ML estimates for real and hypothetical materials (not simulated directly)

formula	functional	remark	result
MgIr2/β-Ga2O3(-201) contact	ML-r²SCAN with HSE06 band edges	this method failed a lab check	n-type Schottky barrier height 0.06 eV
In0.3125Al0.6875As0.0625P0.9375/In0.25Al0.125Ga0.625As on GaAs(001)	ML-HSE06 with spin–orbit coupling	this method failed a lab check	band offset CBM(In0.25Al0.125Ga0.625As) − CBM(In0.3125Al0.6875As0.0625P0.9375) -0.11 eV